{"formula": "Mg6CdCaO8", "sg": "P4/mmm, No. 123", "case": "at T = 300 K", "xc": "ML-r²SCAN", "lattice thermal conductivity without isotope scattering [W/m-K]": 9}
{"formula": "Au2P2S6", "sg": "C2/c, No. 15", "case": "at T = 300 K", "xc": "ML-r²SCAN", "lattice thermal conductivity without isotope scattering [W/m-K]": 1.2}
{"formula": "Li3RhCl6", "sg": "P-31c, No. 163", "case": "at T = 300 K", "xc": "ML-r²SCAN", "lattice thermal conductivity without isotope scattering [W/m-K]": 1.3}
{"formula": "PbFeP2O7", "sg": "P-1, No. 2", "case": "at T = 300 K", "xc": "ML-r²SCAN+U", "lattice thermal conductivity without isotope scattering [W/m-K]": 1.4}
{"formula": "MgCdS2", "sg": "R3m, No. 160", "xc": "ML-r²SCAN", "lattice contribution to the thermal conductivity at room temperature (directional average, single isotope per element, r2SCAN + BTE) [W/m-K]": 12}
{"formula": "Co3OF5", "sg": "Cm, No. 8", "case": "at T = 300 K", "xc": "ML-r²SCAN+U", "lattice thermal conductivity without isotope scattering [W/m-K]": 6}
{"formula": "K4PdP2S8", "sg": "P-1", "case": "temperature: 300", "xc": "ML-r²SCAN+rVV10", "lattice contribution to the thermal conductivity at room temperature (directional average, single isotope per element, r2SCAN + BTE) [W/m-K]": 0.7}
{"formula": "V3CrFeWO13", "sg": "Pmma, No. 51", "case": "at T = 300 K", "xc": "ML-r²SCAN+U", "lattice thermal conductivity without isotope scattering [W/m-K]": 7}
{"formula": "ZnAl2GeP4", "sg": "I-4", "case": "temperature: 300", "xc": "ML-r²SCAN", "lattice contribution to the thermal conductivity at room temperature (directional average, single isotope per element, r2SCAN + BTE) [W/m-K]": 39}
{"formula": "Ba3SrMg8As8", "sg": "I4/m, No. 87", "case": "at T = 300 K", "xc": "ML-r²SCAN+rVV10", "lattice thermal conductivity without isotope scattering [W/m-K]": 2.1}
{"formula": "Sm3Bi6Br2ClO12", "sg": "Amm2, No. 38", "case": "temperature: 300", "xc": "ML-r²SCAN", "lattice contribution to the thermal conductivity at room temperature (directional average, single isotope per element, r2SCAN + BTE) [W/m-K]": 3.0}
{"formula": "LaHSe", "sg": "P6_3/mmc, No. 194", "xc": "ML-r²SCAN", "lattice contribution to the thermal conductivity at room temperature (directional average, single isotope per element, r2SCAN + BTE) [W/m-K]": 12}
{"formula": "Ca2SnS4", "sg": "I-42d", "case": "at 300 K", "xc": "ML-r²SCAN", "lattice thermal conductivity without isotope scattering [W/m-K]": 0.8}
{"formula": "Sr2AlGa2SiS6", "sg": "P1, No. 1", "xc": "ML-r²SCAN+rVV10", "lattice contribution to the thermal conductivity at room temperature (directional average, single isotope per element, r2SCAN + BTE) [W/m-K]": 1.3}
{"formula": "BaLaCuTe3", "sg": "Pnma, No. 62", "case": "at T = 300 K", "xc": "ML-r²SCAN", "lattice thermal conductivity without isotope scattering [W/m-K]": 1.1}
{"formula": "NiTiWO6", "sg": "P-31c, No. 163", "case": "at T = 300 K", "xc": "ML-r²SCAN+U", "lattice thermal conductivity without isotope scattering [W/m-K]": 5}
{"formula": "Zn2SnGeN4", "sg": "I-4, No. 82", "case": "at T = 300 K", "xc": "ML-r²SCAN", "lattice thermal conductivity without isotope scattering [W/m-K]": 52}
{"formula": "Sr2P2O7", "sg": "P2_1/c, No. 14", "case": "at T = 300 K", "xc": "ML-r²SCAN", "lattice thermal conductivity without isotope scattering [W/m-K]": 1.2}
{"formula": "Ge2Se5", "sg": "I4_1cd, No. 110", "case": "temperature: 300", "xc": "ML-r²SCAN+rVV10", "lattice contribution to the thermal conductivity at room temperature (directional average, single isotope per element, r2SCAN + BTE) [W/m-K]": 0.7}
{"formula": "Cs4K2CuTi2O8", "sg": "P4_2/mnm, No. 136", "case": "at T = 300 K", "xc": "ML-r²SCAN", "lattice thermal conductivity without isotope scattering [W/m-K]": 0.9}
{"formula": "Al2CTe", "sg": "I-42d, No. 122", "case": "at T = 300 K", "xc": "ML-r²SCAN", "lattice thermal conductivity without isotope scattering [W/m-K]": 23}
{"formula": "CdGa4Sb4S", "sg": "R32, No. 155", "xc": "ML-r²SCAN", "lattice contribution to the thermal conductivity at room temperature (directional average, single isotope per element, r2SCAN + BTE) [W/m-K]": 8}
{"formula": "PbSr3Se4", "sg": "Pm", "xc": "ML-r²SCAN+rVV10", "lattice contribution to the thermal conductivity at room temperature (directional average, single isotope per element, r2SCAN + BTE) [W/m-K]": 2.1}
{"formula": "Ca3NiMnO6", "sg": "R-3c, No. 167", "case": "at T = 300 K", "xc": "ML-r²SCAN+U", "lattice thermal conductivity without isotope scattering [W/m-K]": 5}
{"formula": "SrLaTiTaO4N2", "sg": "P1, No. 1", "case": "at T = 300 K", "xc": "ML-r²SCAN", "lattice thermal conductivity without isotope scattering [W/m-K]": 2.9}
{"formula": "Sr15Ge3Sb2P4", "sg": "Pnma, No. 62", "xc": "ML-r²SCAN+rVV10", "lattice contribution to the thermal conductivity at room temperature (directional average, single isotope per element, r2SCAN + BTE) [W/m-K]": 0.8}
{"formula": "C6H16N2S4W", "sg": "P-1", "case": "at 300 K", "xc": "ML-r²SCAN+rVV10", "lattice thermal conductivity without isotope scattering [W/m-K]": 1.3}
{"formula": "Pb2GeS4", "sg": "P2_1/c, No. 14", "case": "at T = 300 K", "xc": "ML-r²SCAN+rVV10", "lattice thermal conductivity without isotope scattering [W/m-K]": 0.6}
{"formula": "Be8GeSi2As2S7", "sg": "P-4m2", "case": "temperature: 300", "xc": "ML-r²SCAN", "lattice contribution to the thermal conductivity at room temperature (directional average, single isotope per element, r2SCAN + BTE) [W/m-K]": 76}
{"formula": "CdInNTe", "sg": "Pmn2_1, No. 31", "xc": "ML-r²SCAN", "lattice contribution to the thermal conductivity at room temperature (directional average, single isotope per element, r2SCAN + BTE) [W/m-K]": 7}
{"formula": "Y4Zn5Cr6S20", "sg": "P21", "case": "at 300 K", "xc": "ML-r²SCAN", "lattice thermal conductivity without isotope scattering [W/m-K]": 3.2}
{"formula": "Ag2ZnF8", "sg": "P4/mcc, No. 124", "xc": "ML-r²SCAN+rVV10", "lattice contribution to the thermal conductivity at room temperature (directional average, single isotope per element, r2SCAN + BTE) [W/m-K]": 1.9}